Surrogate-model predictions for possibly hypothetical materials.

According to ML-r²SCAN+U shifted to the HSE06 gap, CaAcSiBi3O9 in Cmc21 has an ideal solar cell efficiency for a 0.5 μm thick absorber with direct absorption only of 0.1 %.
At the ML-r²SCAN+rVV10 shifted to the HSE06 gap level, orthorhombic Mg2Cr2S5 in Pmm2 shows an ideal solar cell efficiency for a 0.5 μm thick absorber with direct absorption only of 20.1 %.